Estimates from a network trained on simulations for materials that may not exist (not calculations):

We ran ML-r2SCAN with HSE06's shift on melt-quenched amorphous Si₁₃Sb₆Te₃₁S₅₀ (remark: a learned potential made the glass; this method failed a lab check) and found that its predicted Tauc optical gap is 0.94 eV.

When melt-quenched amorphous 76.2SiO₂·10.5Li₂O·13.3TiO₂ is calculated with ML-r2SCAN with HSE06's shift (remark: a learned potential made the glass; this method failed a lab check), the predicted Tauc optical gap is 4.77 eV.

We ran ML-r2SCAN with HSE06's shift on amorphous Sb56Mo44 oxide (remark: a learned potential made the glass; this method failed a lab check) and found that its predicted Tauc optical gap is 3.70 eV.

We ran ML-r2SCAN with HSE06's shift on amorphous Hf42Al23Si19B16 oxide (remark: a learned potential made the glass; this method failed a lab check) and found that its predicted Tauc optical gap is 5.91 eV.

When melt-quenched amorphous 58.7Ta₂O₅·34.7HfO₂·6.6In₂O₃ is calculated with ML-r2SCAN with HSE06's shift (remark: a learned potential made the glass; this method failed a lab check), the predicted Tauc optical gap is 4.70 eV.

We ran ML-r2SCAN with HSE06's shift on melt-quenched amorphous 66.7SiO₂·24ZrO₂·6.6Ta₂O₅·2.7B₂O₃ (remark: a learned potential made the glass; this method failed a lab check) and found that its predicted Tauc optical gap is 5.54 eV.

When melt-quenched amorphous Si₄₉Sb₂₁Se₃₀ is calculated with ML-r2SCAN with HSE06's shift (remark: a learned potential made the glass; this method failed a lab check), the predicted Tauc optical gap is 1.02 eV.

We ran ML-r2SCAN with HSE06's shift on melt-quenched amorphous 81.7TiO₂·18.3Nb₂O₅ (remark: a learned potential made the glass; this method failed a lab check) and found that its predicted Tauc optical gap is 4.04 eV.

We ran ML-r2SCAN with HSE06's shift on melt-quenched amorphous 47.5La₂O₃·19.2Ta₂O₅·33.3SiO₂ (remark: a learned potential made the glass; this method failed a lab check) and found that its predicted Tauc optical gap is 5.32 eV.

We ran ML-r2SCAN with HSE06's shift on melt-quenched amorphous 57.5La₂O₃·42.5TiO₂ (remark: a learned potential made the glass; this method failed a lab check) and found that its predicted Tauc optical gap is 4.69 eV.

When melt-quenched amorphous Bi₁₇As₂₁Sb₁₉S₄₃ is calculated with ML-r2SCAN with HSE06's shift (remark: a learned potential made the glass; this method failed a lab check), the predicted Tauc optical gap is 1.12 eV.

When melt-quenched amorphous Al₀.₄₉Y₀.₂₄La₀.₁₄Hf₀.₁₃O₀.₆₇₂N₀.₅₉₆ is calculated with ML-r2SCAN with HSE06's shift (remark: a learned potential made the glass; this method failed a lab check), the predicted Tauc optical gap is 3.74 eV.

We ran ML-r2SCAN with HSE06's shift on melt-quenched amorphous Ga₅Ge₂₁Te₇₄ (remark: a learned potential made the glass; this method failed a lab check) and found that its predicted Tauc optical gap is 0.60 eV.

We ran ML-r2SCAN with HSE06's shift on amorphous Si67La27Ga6 oxynitride with 79% N (remark: a learned potential made the glass; this method failed a lab check) and found that its predicted Tauc optical gap is 3.95 eV.

When amorphous N45Ti43Ge12 oxide is calculated with ML-r2SCAN with HSE06's shift (remark: a learned potential made the glass; this method failed a lab check), the predicted Tauc optical gap is 3.97 eV.

When melt-quenched amorphous Ge₈₅Si₁₅ is calculated with ML-r2SCAN with HSE06's shift (remark: a learned potential made the glass; this method failed a lab check), the predicted Tauc optical gap is 0.64 eV.

We ran ML-r2SCAN with HSE06's shift on melt-quenched amorphous Hf₀.₆₈La₀.₂₄Y₀.₀₈O₀.₅₆₆N₀.₈₄₉ (remark: a learned potential made the glass; this method failed a lab check) and found that its predicted Tauc optical gap is 3.02 eV.

When melt-quenched amorphous Al₀.₇₈Si₀.₁₅Sc₀.₀₇O₀.₈₀₄N₀.₅₁₄ is calculated with ML-r2SCAN with HSE06's shift (remark: a learned potential made the glass; this method failed a lab check), the predicted Tauc optical gap is 4.67 eV.

When melt-quenched amorphous 67Y₂O₃·33Bi₂O₃ is calculated with ML-r2SCAN with HSE06's shift (remark: a learned potential made the glass; this method failed a lab check), the predicted Tauc optical gap is 3.50 eV.

When melt-quenched amorphous 50B₂O₃·26.6SiO₂·17.2CaO·6.2Al₂O₃ is calculated with ML-r2SCAN with HSE06's shift (remark: a learned potential made the glass; this method failed a lab check), the predicted Tauc optical gap is 7.35 eV.

We ran ML-r2SCAN with HSE06's shift on melt-quenched amorphous Si₀.₆₆Al₀.₂₂B₀.₁₂O₁.₃₀₈N₀.₃₄₈ (remark: a learned potential made the glass; this method failed a lab check) and found that its predicted Tauc optical gap is 5.84 eV.

When amorphous Zr58Fe35La7 oxide is calculated with ML-r2SCAN with HSE06's shift (remark: a learned potential made the glass; this method failed a lab check), the predicted Tauc optical gap is 4.36 eV.

We ran ML-r2SCAN with HSE06's shift on amorphous Nb79Ni15Ge6 oxide (remark: a learned potential made the glass; this method failed a lab check) and found that its predicted Tauc optical gap is 4.13 eV.

When melt-quenched amorphous 72.6Al₂O₃·23MgO·4.4Ga₂O₃ is calculated with ML-r2SCAN with HSE06's shift (remark: a learned potential made the glass; this method failed a lab check), the predicted Tauc optical gap is 5.05 eV.

We ran ML-r2SCAN with HSE06's shift on melt-quenched amorphous 33.3Bi₂O₃·46.7TiO₂·20PbO (remark: a learned potential made the glass; this method failed a lab check) and found that its predicted Tauc optical gap is 3.43 eV.

When amorphous Ta55Al26Zn12Zr7 oxide is calculated with ML-r2SCAN with HSE06's shift (remark: a learned potential made the glass; this method failed a lab check), the predicted Tauc optical gap is 4.83 eV.

We ran ML-r2SCAN with HSE06's shift on a-Sn₆₂Ge₂₃Sb₁₅ (remark: a learned potential made the glass; this method failed a lab check) and found that its predicted Tauc optical gap is 0.27 eV.

We ran ML-r2SCAN with HSE06's shift on amorphous Ag62Na23Zr15 oxide (remark: a learned potential made the glass; this method failed a lab check) and found that its predicted Tauc optical gap is 2.25 eV.

We ran ML-r2SCAN with HSE06's shift on amorphous Sb29La5Se53S13 (remark: a learned potential made the glass; this method failed a lab check) and found that its predicted Tauc optical gap is 1.38 eV.

When melt-quenched amorphous Ge₂₉As₆Se₆₅ is calculated with ML-r2SCAN with HSE06's shift (remark: a learned potential made the glass; this method failed a lab check), the predicted Tauc optical gap is 1.58 eV.

When melt-quenched amorphous 56.2In₂O₃·25WO₃·18.8ZnO is calculated with ML-r2SCAN with HSE06's shift (remark: a learned potential made the glass; this method failed a lab check), the predicted Tauc optical gap is 3.03 eV.

We ran ML-r2SCAN with HSE06's shift on melt-quenched amorphous Te₀.₆Al₀.₃₂Si₀.₀₈O₀.₇₃₆N₀.₇₃₆ (remark: a learned potential made the glass; this method failed a lab check) and found that its predicted Tauc optical gap is 2.74 eV.